Nb5Mg4Sb [#123]
functional: ML-r²SCAN
transverse sound velocity: 2.58 km/s